Formula & Method & Remark & p-type SBH [eV] \\
\hline
hexagonal Re(0001)/cubic CeO$_{2}$(111) & ML-r²SCAN+rVV10 with HSE06 band edges & this method failed a lab check & 2.75 \\
cubic ScPt$_{3}$(111)/trigonal CaCd$_{2}$P$_{2}$(0001) & ML-r²SCAN+rVV10 with HSE06 band edges & this method failed a lab check & 0.71 \\